Estimates from a network trained on simulations for known or invented materials

1. monoclinic francium nickel fluoride FrNi₃F₇ (C2/c): ML-DFT (r2SCAN) vib. free energy (50 K) 47.0 meV per atom
2. La8MgZn7 (Pmma): ML-DFT (r2SCAN) vib. free energy (50 K) 16.5 meV per atom
3. tetragonal Cu₄Hg₂InTe₈Tl (I-42m): ML-r2SCAN+rVV10 vib. free energy (50 K) 17.1 meV per atom
4. monoclinic zirconium aluminum osmium oxide Zr₂AlOsO₆ (P2₁/c): ML-DFT (r2SCAN) vib. free energy (50 K) 69.5 meV per atom
5. rhombohedral C₃Ge₂O₈Sn (R-3m): ML-r2SCAN+rVV10 vib. free energy (50 K) 96.5 meV per atom
6. Ir2Ge3 (P2/m): ML-DFT (r2SCAN) vib. free energy (50 K) 30.0 meV per atom
7. orthorhombic Al₂H₂O₄Sn (Pnma): ML-DFT (r2SCAN) vib. free energy (50 K) 124.6 meV per atom
8. MoBS3 (P-3m1): ML-r2SCAN+rVV10 vib. free energy (50 K) 67.3 meV per atom
9. Li7BiSe2 (Immm): ML-r2SCAN+rVV10 vib. free energy (50 K) 43.9 meV per atom
10. tetragonal copper scandium selenide Cu₃ScSe₄ (I-42m): ML-DFT (r2SCAN) vib. free energy (50 K) 25.8 meV per atom
11. MnCo2F6 (P42/mnm): ML-r2SCAN+U vib. free energy (50 K) 48.0 meV per atom
12. Cu4Al6O12S (I-43m): ML-DFT (r2SCAN) vib. free energy (50 K) 80.0 meV per atom
13. CaTcS3 (Pnma): ML-DFT (r2SCAN) vib. free energy (50 K) 40.4 meV per atom
14. monoclinic sodium aluminum sulfide Na₃AlS₃ (P2₁/c): ML-DFT (r2SCAN) vib. free energy (50 K) 37.1 meV per atom
15. LiMnSe2 (R3m): ML-DFT (r2SCAN) vib. free energy (50 K) 28.9 meV per atom
16. SrMoO3 (C2221): ML-r2SCAN+U vib. free energy (50 K) 57.8 meV per atom
17. orthorhombic radium titanium oxide RaTi₂O₅ (Pnma): ML-DFT (r2SCAN) vib. free energy (50 K) 65.5 meV per atom
18. orthorhombic thulium phosphide (Pnma): ML-DFT (r2SCAN) vib. free energy (50 K) 34.5 meV per atom
19. K6Li4H20Pd5 (Pnma): ML-DFT (r2SCAN) vib. free energy (50 K) 119.9 meV per atom
20. tetragonal AsSZn₂ (I-42d): ML-r2SCAN+rVV10 vib. free energy (50 K) 32.0 meV per atom
21. RbCaN (P4/nmm): ML-r2SCAN+rVV10 vib. free energy (50 K) 37.5 meV per atom
22. triclinic sodium nickel oxide Na₆Ni₈O₁₁ (P-1): ML-DFT (r2SCAN) vib. free energy (50 K) 57.8 meV per atom
23. Cs8In2O7 (Cmce): ML-r2SCAN+rVV10 vib. free energy (50 K) 29.9 meV per atom
24. orthorhombic Al₂F₂O₄Ti (Pnma): ML-DFT (r2SCAN) vib. free energy (50 K) 81.0 meV per atom
25. Ge2H2CaO4 (P43212): ML-r2SCAN+rVV10 vib. free energy (50 K) 107.0 meV per atom
26. tetragonal V₃Mo₂Ru intermetallic (P4/mmm): ML-DFT (r2SCAN) vib. free energy (50 K) 39.4 meV per atom
27. CaIr13 (Fm-3c): ML-DFT (r2SCAN) vib. free energy (50 K) 25.7 meV per atom
28. Al5In5As3P3O6 (C2): ML-DFT (r2SCAN) vib. free energy (50 K) 54.6 meV per atom
29. TiCO3 (C2/m): ML-DFT (r2SCAN) vib. free energy (50 K) 100.1 meV per atom
30. orthorhombic BrO₄Y₃ (Cmcm): ML-DFT (r2SCAN) vib. free energy (50 K) 53.6 meV per atom
31. rhombohedral potassium yttrium oxide KYO₂ (R-3c): ML-DFT (r2SCAN) vib. free energy (50 K) 49.1 meV per atom
32. tetragonal indium magnesium oxide In₂MgO₆ (P4₂/mnm): ML-DFT (r2SCAN) vib. free energy (50 K) 65.2 meV per atom